Formula	Theory	Remark	Rigid work of separation [J m⁻²]
Ta3Sr on top of ZrO2	ML-DFT (r2SCAN)	a learned potential made the glass	2.67